Output of a DFT surrogate for materials that may not exist

When U3CaNa4N8 in R-3m, no. 166 is calculated with ML-r²SCAN, the effective mass of a hole (m*h) is 2.14 m_e.
When ZrHf2O6 in P-31m, no. 162 is calculated with ML-r²SCAN, the effective mass of a hole (m*h) is 1.69 m_e.
When C7H8BeSb4S2 in P2_1/m, no. 11 is calculated with ML-r²SCAN+rVV10, the effective mass of a hole (m*h) is 1.10 m_e.
When Cu2BaO3 in Cmmm, no. 65 is calculated with ML-r²SCAN, the effective mass of a hole (m*h) is 1.09 m_e.